Estimates for ideal, clean interfaces

[ML-predicted r²SCAN+rVV10] rhombohedral Pd20Te7(01-12) on cubic FeCo(110): work of separation per unit area = 2.9 J m⁻²
[ML-predicted r²SCAN+rVV10] fluorite CaF2(111) on trigonal MgBe2N2(0001): work of separation per unit area = 0.5 J m⁻²
[ML-predicted r²SCAN+rVV10] Fm-3m HoS(100) on Fm-3m CdF2(110) (remark: this method failed a lab check: work of separation): work of separation per unit area = 2.1 J m⁻²
[ML-predicted r²SCAN+rVV10] Im-3m V(110) on Pm-3m CsBr(110) (remark: this method failed a lab check: work of separation): work of separation per unit area = 0.5 J m⁻²
[ML-predicted r²SCAN+rVV10] B2 VTc(111) on hexagonal Sr3GaN3(0001) (remark: this method failed a lab check: work of separation): work of separation per unit area = 3.3 J m⁻²
[ML-predicted r²SCAN+rVV10] Sc(0001) deposited on CaZrO3(001) (remark: this method failed a lab check: a work of adhesion's change between two substrates): interface separation energy = 2.3 J m⁻²
[ML-predicted r²SCAN+rVV10] hexagonal CaIn2P2(0001) on hexagonal K3Sb(10-10): work of separation per unit area = 0.8 J m⁻²
[ML-predicted r²SCAN+rVV10] wurtz-stannite AgCd2GaS4(100) on hexagonal CdS(11-20): work of separation per unit area = 1.1 J m⁻²
[ML-predicted r²SCAN+rVV10] P63/mmc LiNbO2(0001) on I41/amd BaCu2O2(001): work of separation per unit area = 1.5 J m⁻²
[ML-predicted r²SCAN+rVV10] rutile RuO2(100) on c-BN(110) (remark: this method failed a lab check: work of separation): work of separation per unit area = 1.1 J m⁻²
[ML-predicted r²SCAN+rVV10] CsCl-type TmTl(110) on monoclinic Nb6C5(11-1): work of separation per unit area = 2.9 J m⁻²
[ML-predicted r²SCAN+rVV10] Fm-3m Co(100) on Cmcm SrSn(010): work of separation per unit area = 1.7 J m⁻²